MgLaFeZrSiN3 (P4/nmm) by ML-r2SCAN => ΔHf -1.24 eV per atom
Rb2Sr2GeNb2O10 (I4/mmm) by ML-r2SCAN => K0 98 GPa
CeLaO3 (Pm-3m), (210) surface by ML-r2SCAN => vacuum work function 2.46 eV
cubic CeO2(111)/rhombohedral RbNdS2(10-14) by ML-r2SCAN+rVV10 with HSE06 band edges (remark: 4f levels left out) => Ev(film) - Ev(substrate) -1.69 eV
NaTa0.75Sb0.25O3/KTaO3 interface, pseudomorphic on KTa0.75Sb0.25O3(001) by an ML model of a dielectric-dependent hybrid+SOC (remark: this method failed a lab check) => Ec(second layer) - Ec(first layer) -0.41 eV
Al3HfO6 (C2), (100) face by ML-r2SCAN+U => surface energy γ 1.23 J/m2
Y2Ag2Se3S (Cm), (20-1) face by ML-r2SCAN+rVV10 => surface energy γ 0.64 J/m2
Cu2GeSe3 (Cc), interstitial Se, in the growth that favours it most by ML-r2SCAN with HSE06 band edges (remark: further charges may be stable) => defect formation enthalpy with the Fermi energy at midgap 2.58 eV
Na3BiMg2O6 (C2/m) by ML-r2SCAN => shear modulus μ 66 GPa
NaBCr4O8 (P3m1) by ML-r2SCAN+U, with HSE06's ε∞ => ε(0) 10.0
HGeNbO5 (P-1) by ML-r2SCAN => estimated bandgap energy 3.46 eV
MgCu2/diamond(111) contact by ML-r2SCAN => γ_int 3.39 J/m2
Ta3TiB (Cmcm), (131) surface by ML-r2SCAN+rVV10 => surface energy γ 3.10 J/m2
Ru (P63/mmc), dilute Nb impurity by ML-r2SCAN => solution enthalpy referenced to the pure solute element -0.55 eV
Yb2Pt9Ga3 (Cmmm), (081) face by ML-RPBE => RPBE-calculated adsorption energy E_ads for OH -0.25 eV
a-SiTaOxNy (Si:Ta = 74:26, O:N = 79:21) by ML-HSE06 (remark: a learned potential made the glass) => estimated Eg including tail states 3.54 eV